Machine-learning estimates, not calculations

Calculations on a Ni₃N (101̄1)/W₂B (101) stack with ML-r2SCAN+rVV10 yield a work of separation (WoS) of 5.3 J/m2.